Surrogate-model predictions

crystal & system & method & result \\
\hline
4H-SiC & Hf replacing a Si atom paired with O at a C site & ML-estimated HSE06 & binding energy for Hf_Si(0) + O_C(+2) → Hf_Si–O_C(+2) 0.93 eV \\
monoclinic HfO2 & C atom at an interstitial site next to a Fe_i interstitial & ML-predicted HSE06 & charge-conserving binding energy for C_i(+2) + Fe_i(+2) → C_i–Fe_i(+4) 0.35 eV \\